formula  symmetry  theory  resistivity–mean free path product along the worst axis [×10⁻¹⁶ Ω m²]
Ag3 In2 Mg4  C2/m  ML-DFT (r2SCAN)  15